Approximate values: calculated results with some random noise added.

If you need the Schottky barrier to the valence band for a BaAg$_{2}$(112) contact on TiO$_{2}$(100) [P4$_{2}$/mnm] (remark: this method failed a lab check: a barrier's change between two metals on one substrate), approximate r²SCAN+rVV10 with HSE06 band edges gives 3.04 eV.
For amorphous In$_{0.8}$Ga$_{0.2}$O$_{1.5}$ on an InP substrate (remark: a learned potential made the glass; this method failed its lab check), approximate r²SCAN with hybrid band edges gives the E$_{v}$(semiconductor) - E$_{v}$(insulator) as about 2.64 eV.
With the approximate r²SCAN with HSE06 band edges functional, the Schottky barrier to the valence band for CoMg on top of amorphous HfO$_{2}$ (remark: a learned potential made the glass; doubtful) works out to 4.7 eV.
The approximate r²SCAN with HSE06 band edges prediction for the Schottky barrier to the valence band of Ni2In on AlP(110) (remark: this method failed its lab check) is about 1.3 eV.
